These calculated values have been blurred a little, so none is exact

Within approximate HSE06, C on O's site next to Ti on Al's site in α-Al2O3 [R-3c] (remark: C_O–Ti_Al(+4) may not be converged) is found to have an ε(+4/+3) − E_v of 1.15 eV.